# A fitted model's guesses for materials that may not exist (not simulated directly)

| formula | symmetry | theory | shear modulus [GPa] |
|---|---|---|---|
| Sr6Zr2MnPt9Rh3 | R-3m | ML-r²SCAN | 46.2 |
| Ti4AuAlC2 | P-6m2 | ML-r²SCAN | 93 |